Machine-learning estimates for materials that may not exist.

NdScTc₄ (space group Pbam, #55)
functional: ML-DFT-r2SCAN
zero-point energy: 28.4 meV atom⁻¹

CuCd₃InS₅ (space group P1, #1)
functional: ML-r2SCAN+rVV10
zero-point energy: 33.4 meV atom⁻¹

C10H8O8Zn (space group C2/c)
functional: ML-DFT-r2SCAN
zero-point energy: 185 meV atom⁻¹

Rb2ZrO3 (space group C2/m)
functional: ML-DFT-r2SCAN
zero-point energy: 46.6 meV atom⁻¹

Ho₃O₄Cl (space group P1, #1)
functional: ML-DFT-r2SCAN
zero-point energy: 52.9 meV atom⁻¹

Y₂LuSbO₇ (space group Imma, #74)
functional: ML-r2SCAN+U
zero-point energy: 63.4 meV atom⁻¹

Y₂ReO₅ (space group P4/n, #85)
functional: ML-DFT-r2SCAN
zero-point energy: 63.3 meV atom⁻¹

Sr2Pt2Au (space group Cmce)
functional: ML-DFT-r2SCAN
zero-point energy: 17.3 meV atom⁻¹